Estimated by a model fitted to DFT

When a pair made of a fluorine substitutional on silicon and a sulfur substitutional on carbon (FSi–SC) in 3C-carborundum (No. 216) is calculated with ML-predicted DFT-HSE06, the binding energy Eb for (F_Si–S_C)× formed from F_Si′ + S_C•• + e⁻ (energy released on pairing) is 3.37 eV.
We ran ML-estimated DFT-HSE06 on Zn on Mo's site next to interstitial Na in 2H-MoS2 (P63/mmc) and found that its binding energy Eb for neutral pair from neutral constituents (energy released on pairing) is 1.82 eV.
We ran surrogate DFT-HSE06 on a pair made of a gallium substitutional on germanium and a sodium substitutional on germanium (GaGe–NaGe) in rutile germanium(IV) oxide (No. 136) and found that its binding energy Eb for (Ga_Ge–Na_Ge)′′ formed from Ga_Ge′ + Na_Ge′ (energy released on pairing) is -0.04 eV.
When a pair made of a carbon substitutional on nitrogen and an interstitial oxygen atom (C_N–Oᵢ) in wurtzite gallium mononitride (No. 186) is calculated with ML-DFT-HSE06, the binding energy Eb for (C_N–Oᵢ)× formed from C_N× + Oᵢ× (energy released on pairing) is 1.3 eV.
We ran ML-predicted DFT-HSE06 on Fe on Hf's site next to Te on O's site in monoclinic HfO2 (P21/c) and found that its binding energy Eb for neutral pair from neutral constituents (energy released on pairing) is 2.43 eV.
When Li on Al's site next to Mg on Al's site in α-Al2O3 (R-3c) is calculated with ML-predicted DFT-HSE06, the binding energy Eb for (Li_Al–Mg_Al)′′′ formed from Li_Al′′ + Mg_Al′ (energy released on pairing) is -0.99 eV.
When a pair made of a lanthanum substitutional on zirconium and an interstitial copper atom (La_Zr–Cuᵢ) in baddeleyite (zirconium(IV) oxide) is calculated with estimated DFT-HSE06, the binding energy Eb for (La_Zr–Cuᵢ)× formed from La_Zr′ + Cuᵢ• (energy released on pairing) is 0.41 eV.
We ran ML-DFT-HSE06 on a pair made of a substitutional boron atom and a substitutional sulfur atom (BSi–SSi) in diamond cubic elemental silicon and found that its binding energy Eb for neutral pair from neutral constituents (energy released on pairing) is 1.4 eV.